Estimates, from a fitted model

Columns: ML-estimated total thermal conductivity [W/(m K)]; ML-estimated Debye temperature θ_D [K]; ML-estimated enthalpy of formation from the elements [eV/atom]; ML-estimated linear thermal expansion coefficient [10⁻⁶/K]; ML-estimated volume per atom [Å³/atom]
K$_2$Ni$_{12}$Sb$_7$: 14.1, 271, -0.29, 16.5, 16.9
YAgS2: 1.17, 244, -1.57, 11.1, 23
Cr$_2$Te$_5$: 2.96, 192, -0.29, 13.0, 26
P3 CaGe4O9: 2.82, 432, -2.20, 5.5, 12.1
Ti$_4$CoTe$_2$: 2.41, 304, -0.64, 12.2, 18.6
SnPtO$_4$: 28.6, 459, -1.28, 4.5, 11.3
Ti$_3$P: 5.01, 413, -0.89, 9.9, 15.3
Y$_3$Co$_5$O$_{12}$: 7.7, 563, -2.36, 8.3, 10.8
Fd$\bar{3}$m B$_2$Ru$_2$O$_7$: 13.4, 680, -1.82, 4.5, 9.1
CsTbTe$_2$: 1.17, 164, -1.61, 17.8, 39
Tm$_{0.96}$Te$_{0.7}$S$_{0.3}$: 9.4, 203, -1.74, 13.5, 26
Tm$_3$Cd$_2$N$_6$: 5.6, 355, -0.95, 8.5, 13.9
BaCa$_2$As$_2$: 3.05, 247, -1.35, 14.1, 33
Tb3BrO4: 3.42, 318, -3.68, 10.6, 17.1
Sn$_{1.5}$CuCr$_{0.5}$S$_4$: 1.08, 280, -0.57, 11.2, 19.9
SiAg$_6$SeO$_8$: 1.21, 254, -0.90, 13.8, 14.0
Si3PdP4: 9.0, 485, -0.36, 5.9, 17.9
C2/c ScWN3: 8.9, 388, -1.01, 7.0, 13.1
NaBi$_{0.75}$Sb$_{0.25}$Te$_2$: 0.54, 169, -0.51, 23.8, 32
MgSi2: 15.0, 462, -0.03, 10.0, 20
Cs$_3$InF$_6$: 0.90, 184, -2.96, 26.1, 22
Eu$_2$GdNbO$_6$: 1.88, 378, -3.41, 8.8, 14.2
Sr$_4$ZrN$_4$: 2.24, 328, -1.12, 12.0, 19.6
Sc$_{0.08}$Al$_{0.92}$N: 13.7, 889, -1.66, 4.5, 10.7